Surrogate-model predictions

{"formula": "anatase (titanium dioxide)", "case": "La_Ti-C_i pair", "xc": "ML-predicted HSE06", "binding energy (positive if they attract) (La_Ti(0) + C_i(+4) → La_Ti–C_i(+4)) [eV]": 0.13}
{"formula": "monoclinic hafnium oxide", "case": "F_O-Ni_Hf pair", "xc": "estimated HSE06", "binding energy (positive if they attract) (F_O(+1) + Ni_Hf(-3) → F_O–Ni_Hf(-2)) [eV]": 1.36}
{"formula": "4H-SiC", "sg": "P63mc", "case": "N on C's site next to Zn on C's site", "xc": "surrogate HSE06", "binding energy (positive if they attract) (N_C(+1) + Zn_C(+1) → N_C–Zn_C(+2)) [eV]": 0.04}
{"formula": "rutile germanium dioxide", "sg": "P42/mnm", "case": "N_O-Ti_Ge pair", "xc": "ML-estimated HSE06", "binding energy (positive if they attract) (Fermi level at the valence band's top) [eV]": 0.2}
{"formula": "GaN (gallium nitride)", "case": "Cu_i-F_i pair", "xc": "ML-HSE06", "binding energy (positive if they attract) (Cu_i(+1) + F_i(-1) → Cu_i–F_i(0)) [eV]": 0.92}
{"formula": "zinc-blende CdTe", "sg": "F-43m", "case": "Ta on Cd's site next to a vacancy of Cd", "xc": "surrogate HSE06", "binding energy (positive if they attract) (between neutral defects) [eV]": 1.24}
{"formula": "Si (silicon)", "case": "Al_Si-Bi_Si pair", "xc": "ML-predicted HSE06", "binding energy (positive if they attract) (Al_Si(-1) + Bi_Si(+1) → Al_Si–Bi_Si(0)) [eV]": 0.67}
{"formula": "θ-alumina", "sg": "C2/m", "case": "S_O-Mn_i pair", "xc": "estimated HSE06", "binding energy (positive if they attract) (S_O(0) + Mn_i(-1) → S_O–Mn_i(-1)) [eV]": 0.39}